Estimates for ideal, clean interfaces

Crystal	Method	Remark	Work of separation [J m⁻²]
P6/mmm MgB2(10-11) on P63/mmc Li3As(10-10)	ML-predicted r²SCAN+rVV10	this method failed a lab check: work of separation	1.15
trigonal TiS₂(0001) covered by rhombohedral Bi₂GeTe₄(0001)	ML-predicted r²SCAN+rVV10	-	0.27
orthorhombic K₂S₃(100) covered by tetragonal Li₂CN₂(101)	ML-predicted r²SCAN+rVV10	-	0.28
zircon-type HfSiO₄(101) covered by tetragonal Zr₂Si(101)	ML-predicted r²SCAN+rVV10	this method failed a lab check: work of separation	2.4